Surrogate-model predictions

Compound & Space group & Case & Functional & Remark & Result \\
\hline
tetragonal rutile O2Sn & - & (C_O–Zn_Sn) defect complex & estimated HSE06 hybrid DFT & shallow levels aren't counted & (0/+2) CTL above the VBM 2.48 eV \\
monoclinic HfO2 & P21/c, #14 & (F_O–Cu_i) defect complex & surrogate HSE06 hybrid DFT & shallow levels aren't counted & (0/+2) CTL above the VBM 4.49 eV \\
AlN & - & (B_Al–Cl_N) defect complex & estimated HSE06 hybrid DFT & shallow levels aren't counted & (0/+1) CTL above the VBM 4.64 eV \\
corundum (Al2O3) & - & (B_Al–O_i) defect complex & estimated HSE06 hybrid DFT & shallow levels aren't counted & (0/+1) CTL above the VBM 1.66 eV \\
Si & - & (Te_Si–Fe_i) defect complex & estimated HSE06 hybrid DFT & shallow levels aren't counted & (0/+1) CTL above the VBM 0.89 eV \\
zinc-blende InP & F-43m & C on In's site next to Cu on In's site & surrogate HSE06 hybrid DFT & shallow levels aren't counted & (0/+1) CTL above the VBM 0.11 eV \\
4H-SiC & P63mc & Ga on Si's site next to Na on Si's site & ML-predicted HSE06 hybrid DFT & shallow levels aren't counted & (-4/-3) CTL above the VBM 2.7 eV \\
cubic Y2O3 & Ia-3 & Ca on Y's site next to Ta on Y's site & ML-predicted HSE06 hybrid DFT & shallow levels aren't counted & (+1/+2) CTL above the VBM 0.23 eV \\
sinoite (N2OSi2) & - & (La_Si–Sb_Si) defect complex & surrogate HSE06 hybrid DFT & shallow levels aren't counted & (-2/0) CTL above the VBM 4.51 eV \\
α-quartz O2Si & - & (Al_Si–V_Si) defect complex & ML-predicted HSE06 hybrid DFT & shallow levels aren't counted & (-4/-3) CTL above the VBM 6.11 eV \\
diamond-cubic Ge & Fd-3m & Sb on Ge's site next to interstitial Na & estimated HSE06 hybrid DFT & shallow levels aren't counted & (0/+2) CTL above the VBM 0.62 eV \\
monoclinic HfO4Zr & Pc, #7 & (Mg_Hf–Na_Hf) defect complex, an ordered alloy & surrogate HSE06 hybrid DFT & shallow levels aren't counted & (-3/-2) CTL above the VBM 1.59 eV \\
bixbyite In2O3 & - & (B_In–Ca_In) defect complex & estimated HSE06 hybrid DFT & shallow levels aren't counted & (0/+1) CTL above the VBM 0.57 eV \\
monoclinic O2Zr & - & (La_Zr–W_Zr) defect complex & surrogate HSE06 hybrid DFT & shallow levels aren't counted & (+1/+2) CTL above the VBM 0.44 eV \\
MgO & - & (Fe_Mg–Ni_Mg) defect complex & ML-estimated HSE06 hybrid DFT & shallow levels aren't counted & (0/+1) CTL above the VBM 3.31 eV \\
SeZn & - & (P_Se–Sr_Zn) defect complex & surrogate HSE06 hybrid DFT & shallow levels aren't counted & (-1/0) CTL above the VBM 0.48 eV \\
β-Si3N4 & P63/m & In on Si's site next to K on Si's site & ML-HSE06 hybrid DFT & shallow levels aren't counted & (-4/-3) CTL above the VBM 3.49 eV \\
hexagonal La2O3 & P-3m1 & Mg on La's site next to Y on La's site & surrogate HSE06 hybrid DFT & shallow levels aren't counted & (-1/+1) CTL above the VBM 0.82 eV \\
rhombohedral AlLaO3 & R-3c, #167 & (Mg_Al–Y_La) defect complex & estimated HSE06 hybrid DFT & shallow levels aren't counted & (-1/0) CTL above the VBM 0.36 eV \\
monoclinic GaInO4Zn & P2/m, #10 & (Fe_Zn–Ge_In) defect complex, an ordered alloy & surrogate HSE06 hybrid DFT & shallow levels aren't counted & (+1/+2) CTL above the VBM 1.84 eV \\
2H-MoS2 & P63/mmc & Nb on Mo's site next to Si on Mo's site & surrogate HSE06 hybrid DFT & shallow levels aren't counted & (-3/-2) CTL above the VBM 1.26 eV \\
argutite (GeO2) & - & (B_Ge–Sr_Ge) defect complex & ML-predicted HSE06 hybrid DFT & shallow levels aren't counted & (-3/-2) CTL above the VBM 2.25 eV \\
GaSb & - & (Si_Ga–Fe_i) defect complex & ML-HSE06 hybrid DFT & shallow levels aren't counted & (+1/+2) CTL above the VBM 0.01 eV \\
ceria (CeO2) & Fm-3m & As on Ce's site next to As on O's site & surrogate HSE06 hybrid DFT & shallow levels aren't counted & (-2/0) CTL above the VBM 2.88 eV \\
OZn & - & (C_O–Sn_Zn) defect complex & estimated HSE06 hybrid DFT & shallow levels aren't counted & (0/+1) CTL above the VBM 2.33 eV \\
wurtzite GaN & P63mc & C on Ga's site next to interstitial Li & ML-estimated HSE06 hybrid DFT & shallow levels aren't counted & (+1/+2) CTL above the VBM 2.86 eV \\
hafnon (HfO4Si) & - & (Ag_Si–Ba_Si) defect complex & ML-HSE06 hybrid DFT & shallow levels aren't counted & (0/+1) CTL above the VBM 1.05 eV \\
AsGa & - & (As_Ga–Sn_Ga) defect complex & surrogate HSE06 hybrid DFT & shallow levels aren't counted & (+2/+3) CTL above the VBM 0.16 eV \\
zinc-blende ZnS & F-43m & Ca on Zn's site next to a vacancy of Zn & surrogate HSE06 hybrid DFT & shallow levels aren't counted & (-2/0) CTL above the VBM 1.04 eV \\
β-Ga2O3 & C2/m & Ti on Ga's site next to interstitial Ni & ML-predicted HSE06 hybrid DFT & shallow levels aren't counted & (0/+1) CTL above the VBM 3.5 eV \\
CaF2 & Fm-3m & Ti on Ca's site next to interstitial Be & surrogate HSE06 hybrid DFT & shallow levels aren't counted & (+1/+2) CTL above the VBM 6.74 eV \\